The numbers that follow are not calculations or measurements: all are machine-learned estimates of what the specified method would give. Some random noise has been added.

The ML-estimated r2SCAN data give the segregation energy per dopant atom for Na at an interstitial site at the interface of RhSi on Si(001) (remark: an idealized interface) as about -2.6 eV.
The ML-estimated HSE06 functional places the association energy (energy released on pairing, with all species neutral) for the Fe_La substitutional defect adjacent to an interstitial B atom in La2O3 (P-3m1) at about 4.0 eV.
If you need the binding energy for wurtzite GaN containing W at a site normally held by Ga and a single B interstitial as nearest neighbours (remark: all defects neutral), ML-estimated HSE06 gives about 0.0 eV.
The interfacial segregation energy (energy at the preferred interface site, taking the semiconductor interior as zero) that ML-estimated r2SCAN assigns to As on a host lattice site at the Si(001) face beneath a layer of ScB2 (remark: an idealized interface) is -1.1 eV.
We consider substitutional Al on the Si site with a single Ag interstitial as its nearest neighbour in silicon, for which the ML-estimated HSE06 neutral-pair binding energy is about 1.7 eV.
For a layer of W(110) on a substrate of orthorhombic perovskite-type CaZrO3(001) with B at a coverage of 1/2 ML sandwiched between them (remark: this method failed a lab check: a work of adhesion's change between two substrates), we find the ML-estimated r2SCAN+rVV10 relaxed separation energy per unit area to be 2.3 J/m².
The ML-estimated r2SCAN functional places the relaxed work of adhesion for ZrO2-ended cubic perovskite-type BaZrO3(001) covered first with S at 11.4 atoms per nm² and then with Cu(111) (remark: not checked against measurements) at about 0.2 J/m2.
In the case of Ga on a host lattice site placed at the NbCrN-on-Si(001) interface (remark: an idealized interface), the dopant segregation energy from ML-estimated r2SCAN is -0.6 eV.
Within the ML-estimated HSE06 approximation, the pairwise binding energy for Zn occupying one Ge site and substitutional C on the Ge site on neighbouring sites in SiGe (remark: all defects neutral) takes the value 0.8 eV.
Result for an interface between Lu and SiGe(001) containing an interstitial Ti atom (remark: an idealized interface), ML-estimated r2SCAN level, segregation energy (final minus initial energy as the dopant leaves the semiconductor interior for the best interface site): -1.2 eV.
We report the ML-estimated HSE06 complex binding energy (sum of the two neutral formation energies minus that of the neutral pair) for the Mo_i defect and the Mo interstitial side by side in rutile TiO2 as 0.3 eV.
For a defect pair in 3C-SiC with interstitial Fe next to Bi occupying one C site, the ML-estimated HSE06 binding energy (separated minus paired, all defects neutral) is 0.6 eV.
Modelling Ge containing Co at an interstitial site attached to a vacancy with four Bi on neighbouring lattice sites with ML-estimated HSE06, one finds that the neutral-interstitial binding energy is 0.45 eV.
